Properties predicted by machine learning for known or invented materials (not first-principles results)

| compound | space group | system | theory | change in total supercell magnetisation on introducing a vacancy [μ_B] |
|---|---|---|---|---|
| CuHf2Te4 | Pm, monoclinic | neutral missing Cu atom | ML-r²SCAN+rVV10 | -0.001 |
| Cs8PdBr6 | Fm-3m, cubic | neutral missing Br atom | ML-r²SCAN+rVV10 | 0.996 |